{"compound": "SrCa4HgSb4", "space_group": "#19", "method": "ML-r²SCAN+rVV10", "rigidity modulus [GPa]": 23.3}
{"compound": "CsCeDy6P2S15", "space_group": "#14", "method": "ML-r2SCAN meta-GGA", "rigidity modulus [GPa]": 24.3}
{"compound": "YSc2Zr2", "space_group": "#20", "method": "ML-r2SCAN meta-GGA", "rigidity modulus [GPa]": 33.2}
{"compound": "La2CTe", "space_group": "#166", "method": "ML-r2SCAN meta-GGA", "rigidity modulus [GPa]": 40.2}